Estimated by a model fitted to DFT

Crystal  Space group  Case  Theory  Result
diamond cubic Si  -  N_Si-Cr_i pair  ML-HSE06  neutral binding energy 2.1 eV
monoclinic HfO2  P21/c  nearest-neighbour pair of Te at a site normally held by O and an extra Ni atom between lattice sites  ML-HSE06  binding energy of the -1 complex 0.88 eV
4H-SiC  -  Cl substituting for Si and the Cl_C substitutional defect on neighbouring sites  estimated HSE06  binding energy (Fermi level at the conduction band's bottom) 3.26 eV
α-Al2O3  -  Ni interstitial directly beside the Cu_i defect  ML-estimated HSE06  binding energy (positive if they attract) (Cu_i(+1) + Ni_i(0) → Cu_i–Ni_i(+1)) 0.57 eV
wurtzite GaN  P63mc  1NN complex of the N interstitial with one Sn atom in place of a host Ga atom  surrogate HSE06  binding energy of the neutral pair 1.28 eV
quartz-type GeO2  -  H at an interstitial site as a nearest neighbour of an interstitial H atom  ML-HSE06  binding energy (positive if they attract) (H_i(-1) + H_i(+1) → H_i–H_i(0)) 2.64 eV